# A fitted model's guesses

When HfZn4SnO8 [Ama2, no. 40] is calculated with ML-r²SCAN, the ion-clamped dielectric constant (r²SCAN) is 4.12.
We ran ML-HSE on Nd2Pt2O7 [Fd-3m, no. 227] and found that its high-frequency dielectric constant is 5.89.
We ran ML-HSE on Li3MnSbO6 [P42/m, no. 84] and found that its high-frequency dielectric constant is 3.86.
When ZnAu2F8 [Pnnm, no. 58] is calculated with ML-r2SCAN+U and HSE06, the high-frequency dielectric constant is 2.59.
When Rb2TaBr4F2 [C2/m] is calculated with ML-r²SCAN, the high-frequency dielectric constant is 2.93.
When Rb3SbO4 [Pnma] is calculated with ML-r2SCAN and r2SCAN+rVV10, the high-frequency dielectric constant is 2.67.
We ran ML-HSE06, on the structure from r2SCAN+U+rVV10 on MgNb2O4 [Fd-3m, no. 227] and found that its high-frequency dielectric constant is 6.32.
We ran ML-r²SCAN on TlBiO2 [C2] and found that its ion-clamped dielectric constant (r²SCAN) is 5.99.
We ran ML-r2SCAN and r2SCAN+rVV10 on ZnGa7Se6S2 [Cmcm, no. 63] and found that its high-frequency dielectric constant is 6.62.
When In7BSb8 [F-43m] is calculated with ML-HSE, the high-frequency dielectric constant is 14.0.
We ran ML-HSE on Ca2AgIrO6 [P1, no. 1] and found that its high-frequency dielectric constant is 9.0.
When CsAgTe [P213, no. 198] is calculated with ML-HSE06, on the structure from r2SCAN+rVV10, the high-frequency dielectric constant (HSE06) is 5.42.
When LaScO3 [P63cm, no. 185] is calculated with ML-HSE06, on the structure from r2SCAN, the high-frequency dielectric constant (HSE06) is 3.84.
We ran ML-HSE on ZnSc2HfO6 [P1] and found that its high-frequency dielectric constant is 4.05.
When Na2V(SO4)F3 [P-1, no. 2] is calculated with ML-HSE, the high-frequency dielectric constant is 2.30.
We ran ML-HSE on NbSi4ONH7Cl [C2/m, no. 12] and found that its high-frequency dielectric constant is 4.20.
We ran ML-r2SCAN and r2SCAN+rVV10 on LiBi5Se8 [F-43m, no. 216] and found that its high-frequency dielectric constant is 10.8.
When RbSi(HPB3)2 [Cmc21, no. 36] is calculated with ML-r2SCAN+U and HSE06, the high-frequency dielectric constant is 4.68.
When BaLaAgSe2S [Cmcm, no. 63] is calculated with ML-r2SCAN and r2SCAN+rVV10, the high-frequency dielectric constant is 6.26.
When SrMg30FeO32 [P4/mmm] is calculated with ML-HSE, the high-frequency dielectric constant is 3.09.
When LiGaS2 [I-42d] is calculated with ML-HSE06, on the structure from r2SCAN, the high-frequency dielectric constant (HSE06) is 4.43.
When Al2GeSe [I-42d] is calculated with ML-r2SCANh, the high-frequency dielectric constant is 8.8.
When Sr2GeO4 [I4/mmm, no. 139] is calculated with ML-r2SCAN+U and PBEsol+U, the high-frequency dielectric constant is 3.89.
We ran ML-r²SCAN on Rb3TaPo3Se [R3m, no. 160] and found that its ion-clamped dielectric constant (r²SCAN) is 4.78.